Values estimated by a neural network for real and hypothetical materials

We ran ML-r2SCAN on a (0001) slab of GaGe2MgY (space group P3m1) and found that its workfunction is 3.3 eV.

We ran ML-r2SCAN+rVV10 on a (0001) slab of As8FeW3 (space group P-3m1) and found that its workfunction is 5.0 eV.

We ran ML-PBEsol on the (331) surface of Co2InSn (space group Fm-3m) and found that its workfunction is 4.5 eV.

When a (214) slab of Al2NiRh4Zn (space group P4/mmm) is calculated with ML-r2SCAN, the workfunction is 4.5 eV.

When a (01-12) slab of AsBi3Te2 (space group P-3m1) is calculated with ML-PBEsol, the workfunction is 4.2 eV.

When a (100) slab of La6NOSn2 (space group Fm-3m) is calculated with ML-r2SCAN, the workfunction is 2.5 eV.

We ran ML-r2SCAN on a (10-11) slab of Ac3BaIn6Sr2 (space group R-3m) and found that its workfunction is 2.9 eV.

We ran ML-r2SCAN on a (101) slab of AsLaNbO (space group P4/nmm) and found that its workfunction is 3.3 eV.